Every entry in this file is a machine-learned estimate of what the listed functional would return, not a calculated or measured result. Some random noise has been added.

The ML-estimated HSE06 functional places the neutral-state binding energy for the 1NN complex of the Au-on-Si substitution with the La-on-Si substitution in Si at 1.6 eV.
For the dopant-decorated vacancy Bi2S2V in Ge, ML-estimated HSE06 gives the vacancy-dopant cluster binding energy (amount by which the neutral cluster lies below all its isolated neutral parts) as 7.3 eV.
ML-estimated HSE06 puts the interstitial trapping energy for an interstitial B atom trapped by a vacant site bordered by two C in substitutional positions in silicon (remark: all defects neutral) at about 5.12 eV.
When an extra Ru atom between lattice sites held at a complex of one vacancy and one Ge on adjoining lattice sites in Si (remark: all defects neutral) is treated with ML-estimated HSE06, the binding energy of the added interstitial is about 4.4 eV.
If you need the pair binding energy (energy of the isolated neutral defects minus that of the neutral pair) for a complex of the Mg-on-Ge substitution and a single Y atom replacing Si at nearest-neighbour separation in SiGe, ordered as zinc blende (the real alloy is random), ML-estimated HSE06 gives about 2.65 eV.
This section concerns the first-neighbour pair formed by In on a host lattice site and one Na atom in place of a host Ge atom in Ge (remark: all defects neutral), whose defect-defect binding energy in ML-estimated HSE06 is about 1.1 eV.
Method: ML-estimated HSE06; property: full dissociation energy (cost of separating the cluster into a vacancy and individual dopants, all neutral); structure: a vacancy decorated with three Sb and one Al on adjacent substitutional sites in germanium; value: 5.11 eV.
The binding energy obtained with ML-estimated HSE06 for silicon containing a vacancy left by a missing Si atom and substitutional Na on the Si site as nearest neighbours (remark: all defects neutral) is 2.9 eV.
For substitutional Nb on the Ge site with Cu substituting for Si as its nearest neighbour in SiGe (F-43m), the neutral-pair binding energy expected from ML-estimated HSE06 is 2.1 eV.
Turning to a complex of Be substituting for Ge and one C atom in place of a host Si atom at nearest-neighbour separation in SiGe (F-43m), the ML-estimated HSE06 pairing energy (isolated neutral defects minus neutral pair, positive if bound) amounts to 0.2 eV.
